Estimates, from a fitted model

ML-estimated energy gap [electron-volts]
BiI0.3Br2.7 2.43
CuGa0.59In0.41S2 1.94
Sn2SbS1.6Se0.4I3 1.55
ordered Hg0.25Cd0.75Te 0.77
Pb2AsF7 [P-1] 4.86
Li2Al0.16In1.84GeS6 3.44
Cs2SnI4.16Cl1.84 [Fm-3m] 1.65
K2Cd(SO3)2 5.28